Machine-learning estimates, not calculations

crystal	system	method	migration barrier [eV]
polar orthorhombic HfO2	diffusion of oxygen-site nitrogen via oxygen vacancies, -1 charge state	ML-estimated r2SCAN meta-GGA	2.77